Estimated by a model fitted to DFT

Formula  Symmetry  Case  Method  Remark  Result
anatase titanium(IV) oxide  I4₁/amd, no. 141  Ti-site Sr neighboring O-site N (SrTi–NO)  ML-estimated HSE06  shallow levels aren't counted  (3−/0) defect level above the top of the valence band 2.49 eV
monoclinic zirconium(IV) oxide  -  Zr-site Si neighboring Zr-site Na (SiZr–NaZr)  estimated HSE06  shallow levels aren't counted  (3−/−) defect level above the top of the valence band 1.83 eV
β-gallium sesquioxide  -  Be at an interstitial site neighboring Ga-site Li (Beᵢ–Li_Ga)  estimated HSE06  shallow levels aren't counted  (+/2+) defect level above the top of the valence band 0.37 eV
baddeleyite-type hafnium(IV) oxide  -  Hf-site W neighboring Hf-site Ti (WHf–TiHf)  ML-predicted HSE06  shallow levels aren't counted  (2−/−) defect level above the top of the valence band 5.08 eV
cubic Y2O3  Ia-3  B on Y's site next to interstitial Mn  surrogate HSE06  shallow levels aren't counted  (2−/−) defect level above the top of the valence band 5.23 eV
h-BN  P63/mmc  Mn on B's site next to interstitial Be  estimated HSE06  shallow levels aren't counted  (0/+) defect level above the top of the valence band 4.43 eV
wurtzite beryllium monoxide  -  Be-site B neighboring O-site As (BBe–AsO)  ML-HSE06  shallow levels aren't counted  (0/+) defect level above the top of the valence band 2.55 eV
hafnium zirconate  Pc, no. 7  Zr-site Zn neighboring Zr-site As (ZnZr–AsZr), alloy with ordered site occupancy  estimated HSE06  shallow levels aren't counted  (−/0) defect level above the top of the valence band 1.14 eV
elemental silicon  -  substitutional Pt neighboring substitutional Ge (PtSi–GeSi)  estimated HSE06  shallow levels aren't counted  (−/0) defect level above the top of the valence band 0.93 eV
magnesium monoxide  -  Mg-site P neighboring O-site C (PMg–CO)  ML-HSE06  shallow levels aren't counted  (−/+) defect level above the top of the valence band 4.09 eV
HfSiO4  I41/amd  F on O's site next to Zr on Hf's site  ML-predicted HSE06  shallow levels aren't counted  (2−/−) defect level above the top of the valence band 6.42 eV
tetragonal rutile tin(IV) oxide  -  H at an interstitial site neighboring O-site As (Hᵢ–As_O)  estimated HSE06  shallow levels aren't counted  (4+/6+) defect level above the top of the valence band 0.68 eV
germanium  -  substitutional Mo neighboring substitutional Bi (MoGe–BiGe)  ML-predicted HSE06  shallow levels aren't counted  (0/+) defect level above the top of the valence band 0.67 eV
gallium mononitride  -  N vacancy neighboring Ga-site Hf (VN–HfGa)  ML-HSE06  shallow levels aren't counted  (0/+) defect level above the top of the valence band 2.41 eV
alpha-quartz SiO2  P3221  Ag on Si's site next to interstitial O  ML-predicted HSE06  shallow levels aren't counted  (3−/2−) defect level above the top of the valence band 5.48 eV
bixbyite In2O3  Ia-3  interstitial Cr next to interstitial F  surrogate HSE06  shallow levels aren't counted  (0/+) defect level above the top of the valence band 2.43 eV
aluminium arsenide  -  H at an interstitial site neighboring Al-site W (Hᵢ–W_Al)  ML-HSE06  shallow levels aren't counted  (+/2+) defect level above the top of the valence band 0.76 eV
aluminium nitride  -  Li at an interstitial site neighboring Al-site Ca (Liᵢ–Ca_Al)  surrogate HSE06  shallow levels aren't counted  (0/+) defect level above the top of the valence band 0.63 eV
zircon (ZrSiO₄)  -  O-site S neighboring O-site F (SO–FO)  surrogate HSE06  shallow levels aren't counted  (+/3+) defect level above the top of the valence band 1.3 eV
4H-carborundum  P6₃mc, no. 186  C-site Se neighboring C-site F (SeC–FC)  surrogate HSE06  shallow levels aren't counted  (0/+) defect level above the top of the valence band 2.69 eV
alpha-quartz germanium(IV) oxide  P3₁21, no. 152  Ge-site Nb neighboring O-site I (NbGe–IO)  estimated HSE06  shallow levels aren't counted  (+/2+) defect level above the top of the valence band 3.46 eV
wurtzite ZnO  P63mc  Ta on Zn's site next to a vacancy of Zn  ML-predicted HSE06  shallow levels aren't counted  (+/2+) defect level above the top of the valence band 0.07 eV
indium monophosphide  -  P-site Ga neighboring In-site Al (GaP–AlIn)  surrogate HSE06  shallow levels aren't counted  (+/2+) defect level above the top of the valence band 0.07 eV
InGaZnO4  P2/m  Sc on Ga's site next to W on In's site, an ordered alloy  surrogate HSE06  shallow levels aren't counted  (+/2+) defect level above the top of the valence band 2.6 eV